Machine-learning estimates, not calculations

Compound	Space group	Case	Functional	Remark	Result
monoclinic ZrO2	-	complex of an extra, interstitial H atom and a Ni interstitial	ML-predicted HSE06	-	fixed-charge binding energy for H_i(-1) + Ni_i(0) → H_i–Ni_i(-1) 0.45 eV
2H-WSe2	P63/mmc	Zn_W substitutional defect adjacent to Sc substituting for W	ML-predicted HSE06	shallow levels aren't counted	transition level above valence band (-1/-2) 0.75 eV
crystalline InGaZnO4, with Ga and Zn ordered in rows	-	Fe in interstitial configuration in charge state +1	surrogate r2SCAN	-	rate-limiting migration barrier 0.38 eV
monoclinic Ga2O3	-	Cu on Ga's site next to interstitial F	surrogate HSE06	shallow levels aren't counted	+2/+1 level, VBM-referenced 0.24 eV
HfZrO4	Pc	F at a site normally held by O in the first coordination shell of a single Na interstitial, an ordered alloy	surrogate HSE06	-	neutral binding energy 0.61 eV
hexagonal La2O3	-	interstitial Li next to interstitial Li	ML-HSE06	-	fixed-charge binding energy for Li_i(+1) + Li_i(+1) → Li_i–Li_i(+2) 0.03 eV
GaAs	F-43m	migration of interstitial Nb, zinc-blende, charge +2	ML-predicted r2SCAN	-	migration enthalpy 1.74 eV
HfO2	Pca21	complex of W occupying one Hf site and the Cd-on-Hf substitution at nearest-neighbour separation	ML-estimated HSE06	shallow levels aren't counted	ε(-2/-3) − E_V 5.1 eV
wurtzite AlN	P63mc	S-on-N substitution and an extra Co atom between lattice sites on neighbouring sites	surrogate HSE06	shallow levels aren't counted	transition level above valence band (+1/0) 4.39 eV
cuprite Cu2O	-	one Na atom in place of a host Cu atom as a nearest neighbour of an interstitial Li atom	ML-HSE06	-	binding energy (positive if they attract) (between neutral defects) -0.06 eV
CaF2	-	+1 state of the Pd interstitial, fluorite-type	estimated r2SCAN	-	long-range migration barrier 1.57 eV
Ge	Fd-3m	Ru migration by the interstitial mechanism, diamond-cubic, charge 0	estimated r2SCAN	-	migration energy 0.7 eV
4H-SiC	-	single Sc atom replacing C immediately neighbouring the Be-on-Si substitution	ML-predicted HSE06	-	pair binding energy for a Fermi level at the conduction band's bottom -0.01 eV
low quartz (SiO2)	-	O interstitial beside substitutional B on the Si sublattice	ML-predicted HSE06	-	binding energy for B_Si(-1) + O_i(0) → B_Si–O_i(-1) 0.64 eV
hexagonal GeO2	-	single Si atom replacing Ge paired with Nb at a site normally held by Ge at nearest-neighbour distance	estimated HSE06	shallow levels aren't counted	+1/0 thermodynamic level (from VBM) 4.55 eV
3C-GaP	-	Se on P's site next to interstitial H	surrogate HSE06	-	binding energy (positive if they attract) (Se_P(+1) + H_i(+1) → Se_P–H_i(+2)) -0.46 eV